ML estimates for possibly hypothetical materials (not calculations)

We ran ML-r2SCAN+rVV10 on the (1 1 0) facet of cubic TlLaTeSe [F-43m, cubic] and found that its ionization potential (IP) is 4.71 eV. We ran ML-r2SCAN+rVV10 on the (1 1 0) facet of tetragonal ordered Zn<sub>0.2</sub>Cd<sub>0.8</sub>S [I-4, tetragonal] and found that its ionization potential (IP) is 6.31 eV.